Surrogate-model predictions for materials that may not exist

| crystal | symmetry | method | rigidity modulus [GPa] |
|---|---|---|---|
| W2N | P63/mmc | ML-r2SCAN meta-GGA | 148 |
| Ba2Sr5La14Au35 | Pmmm | ML-r2SCAN meta-GGA | 18.9 |
| Lu3O2F5 | Pnma | ML-r2SCAN meta-GGA | 59 |
| SmReCo | Imma | ML-DFT (PBEsol) | 48.4 |